Output of a DFT surrogate for real and hypothetical materials (not calculations)

Crystal & Space group & Theory & Mean atomic volume [Å^3/atom] \\
\hline
Fe$_4$Ti$_2$GeSb & No. 123 & ML-r2SCAN meta-GGA & 13.3 \\
VGe$_{17}$N$_{24}$ & No. 6 & ML-r2SCAN meta-GGA & 12.0 \\
TiS & P63mc & ML-HSE06 hybrid DFT & 15.6 \\
Co$_{23}$Tm$_2$Ba$_9$Si$_4$B$_6$ & No. 6 & ML-r2SCAN meta-GGA & 17.3 \\